Compound, Theory, Remark, Formation energy [eV/atom]
Sn0.69Hf0.23La0.08O1.238N0.481 glass, ML-r²SCAN+rVV10, a learned potential made the glass, -2.0
La0.59Hf0.25Sr0.16O1.432N0.075 glass, ML-r²SCAN+rVV10, a learned potential made the glass, -3.5
Ge37Ti41Se22 glass, ML-r²SCAN+rVV10, a learned potential made the glass, -0.5
amorphous W81B10Ge9 oxide, ML-r²SCAN+rVV10, a learned potential made the glass, -2.2
amorphous Ge22Sb8Se70, ML-r²SCAN+rVV10, a learned potential made the glass, -0.2
non-crystalline Zr47Hf19Si34, ML-r²SCAN, a learned potential made the glass, -0.5
amorphous Ge80W12Y8 oxide, ML-r²SCAN+rVV10, a learned potential made the glass, -1.9
amorphous Fe80B13Ge7, ML-r²SCAN, a learned potential made the glass, 0.1
B50Si43H7 glass (density 1.821 g/cm³), ML-r²SCAN+rVV10, a learned potential made the glass, 0.3
non-crystalline W79Mg14Al7, ML-r²SCAN, a learned potential made the glass, 0.4
non-crystalline Mo40Ta13Zr28P19, ML-r²SCAN, a learned potential made the glass, -0.3
amorphous Hf37Zr33Sr30 oxynitride with 25% N, ML-r²SCAN+rVV10, a learned potential made the glass, -3.1
Si26Ge12S52Se10 glass, ML-r²SCAN+rVV10, a learned potential made the glass, -0.5
amorphous Zr79Ge21 oxynitride with 92% N, ML-r²SCAN+rVV10, a learned potential made the glass, -1.6
amorphous Fe71Nb11Sc18, ML-r²SCAN, a learned potential made the glass, 0.1
non-crystalline Co79B16Cr5, ML-r²SCAN, a learned potential made the glass, 0.1
amorphous Sr48La43Mg9 oxide, ML-r²SCAN+rVV10, a learned potential made the glass, -3.2
GeO0.38N1.08 glass, ML-r²SCAN+rVV10, a learned potential made the glass, -0.6
non-crystalline Zr69W24B7, ML-r²SCAN, a learned potential made the glass, 0.1
55.1In2O3–14.4P2O5–22SnO2–8.5WO3 glass (mol%), ML-r²SCAN+rVV10, a learned potential made the glass, -2.0
non-crystalline Zr58Ti36Al6, ML-r²SCAN, a learned potential made the glass, 0.1
amorphous S14Bi6Se80, ML-r²SCAN+rVV10, a learned potential made the glass, 0.1
Si45N34H12As9 glass (density 2.278 g/cm³), ML-r²SCAN+rVV10, a learned potential made the glass, -0.5
Ge21Ga3Se76 glass, ML-r²SCAN+rVV10, a learned potential made the glass, -0.1
non-crystalline Ni68W20P12, ML-r²SCAN, a learned potential made the glass, -0.1
Si50Y24Mo26 glass, ML-r²SCAN, a learned potential made the glass, -0.4
61.3P2O5–38.7TiO2 glass (mol%), ML-r²SCAN+rVV10, a learned potential made the glass, -2.5
Si0.7Ca0.3O0.23N0.98 glass, ML-r²SCAN+rVV10, a learned potential made the glass, -1.6
64Ta2O5–19La2O3–17Nb2O5 glass (mol%), ML-r²SCAN+rVV10, a learned potential made the glass, -3.2
amorphous Sn64Si22Sb14 oxide, ML-r²SCAN+rVV10, a learned potential made the glass, -1.9
amorphous Si62Ni38 oxynitride with 81% N, ML-r²SCAN+rVV10, a learned potential made the glass, -1.1
72.5SiO2–23.8ZrO2–3.6Al2O3 glass (mol%), ML-r²SCAN+rVV10, a learned potential made the glass, -3.1